AlHS [F-43m]; ML-r2SCAN; highest longitudinal piezoelectric charge constant d: 2.3 pC/N
ZrBi2O6 [Cm]; ML-r²SCAN+U and HSE06; highest longitudinal piezoelectric charge constant d: 15.5 pC/N
ordered Cd0.5Zn0.5P2 [#9]; ML-r2SCAN; highest longitudinal piezoelectric charge constant d: 0.8 pC/N
RbCoO2 [I-42d]; ML-r²SCAN+U and HSE06; highest longitudinal piezoelectric charge constant d: 19.2 pC/N
strontium gallium tantalum oxide (SrGaTaO5) [#157]; ML-r2SCAN; highest longitudinal piezoelectric charge constant d: 6.7 pC/N
RaLiLuMgF8 [P-6c2]; ML-r2SCAN; highest longitudinal piezoelectric charge constant d: 3.7 pC/N
Y4GaAuSe2S6 [#1]; ML-r²SCAN and PBEsol+U; highest longitudinal piezoelectric charge constant d: 10.3 pC/N
cobalt manganese oxide (Co3MnO4) [#215]; ML-r²SCAN+U and PBEsol+U; highest longitudinal piezoelectric charge constant d: 7.1 pC/N